Approximate values: calculated results with some random noise added.

In approximate r2SCAN, the migration barrier for 3D diffusion associated with diffusion of titanium-site tin via titanium vacancies in rock-salt TiC (remark: The search reached its limit of time before it had tried every likely hop, so a lower path is likelier than usual; In r2SCAN the search met a form with two or more host atoms on other elements' sites, 4.6 eV under the path's top; The C atoms round a vacancy of Ti can bond to each other in many ways, of which a search meets only some) is about 5.8 eV.
Result for migration of the hydrogen interstitial in C54 TiSi2, approximate r2SCAN level, [1 1 0] migration barrier: about 1.02 eV.
The short answer is that the approximate HSE06+SOC conduction-band offset (second layer minus the first layer) for the Al0.0625In0.9375P–In0.8125Ga0.1875As0.5P0.5 heterointerface, (001) orientation, at the in-plane lattice constant of InP is -0.3 eV.
For a PtTeSe/Bi2Te2Se heterobilayer, the approximate r2SCAN+rVV10 with HSE06 band edges conduction-band offset (top layer minus the bottom layer) is about 0.2 eV.
The table lists the approximate r2SCAN+rVV10 with HSE06 band edges Schottky barrier height for holes for the tetragonal Hf3Te2 (001)/hexagonal SrCuAs (10-10) interface (remark: this method failed a lab check: a barrier's change between two metals on one substrate) as 0.10 eV.
Turning to migration of the titanium interstitial in bulk 2H-WSe2 (+2 charge state, unpaired electrons: 2) (remark: r2SCAN's barrier changed by -0.13 eV from the smaller supercell to the larger, so it may not be converged in the cell's size), the approximate HSE06 ΔE_m for migration in the (0 0 1) plane amounts to about 0.8 eV.
The value we adopt for the approximate r2SCAN+rVV10 with HSE06 band edges valence-band offset (bottom layer minus the top layer) of PbI2 on PtO2 (remark: this method failed a lab check: barrier for holes) is -1.26 eV.
For the metastable trap level E_t − E_v (4+/3+) of N on O's site next to Zr on La's site in hexagonal La2O3 (P-3m1), approximate r2SCAN yields 1.18 eV.
What does approximate r2SCAN with HSE06 band edges give for the Schottky barrier height for holes of the ScZn12/6H-SiC (000-1) interface (remark: this method failed its lab check)? about 0.5 eV.
Method: approximate r2SCAN (VASP, relaxed); property: segregation energy relative to the bulk; structure: sample 2 of the junction between Si0.5Ge0.5 and amorphous Ti0.33(Si,Ge)0.67 with Ga in place of Ge (atomic layer 1, site 3, first coordination shell: 1 Ti, 2 Ge, 1 Si); value: -0.27 eV.
In the case of Sb3Ag on amorphous ZrO2 (remark: a learned potential made the glass; doubtful), the Schottky barrier height for holes from approximate r2SCAN with HSE06 band edges is about 3.6 eV.
The table lists the approximate r2SCAN (VASP, relaxed, k points: 4) segregation energy relative to the bulk for the boron interstitial at site 1 (3 Ti and 5 Ge neighbours) in an amorphous Ti0.50Ge0.50 contact layer on germanium (sample 2) as 0.25 eV.
For the conduction-band offset (GaAs minus Ge) of the GaAs-on-Ge(001) heterojunction, approximate HSE06 yields about -0.22 eV.
As for a ZrSe2/WSeS heterobilayer (remark: this method failed a lab check: barrier for holes), the valence-band offset (bottom layer minus the top layer) with approximate r2SCAN+rVV10 with HSE06 band edges comes out at about 0.03 eV.
System: tetragonal BaCu2O2 (001)/cubic GeTe (100); functional: approximate r2SCAN+rVV10 with HSE06 band edges; conduction-band offset (film minus the substrate): about 0.30 eV.
For amorphous B0.5Si0.5O0.39N0.91 on GaN (remark: a learned potential made the glass), approximate r2SCAN with hybrid band edges gives the valence-band offset (semiconductor minus the insulator) as -0.21 eV.
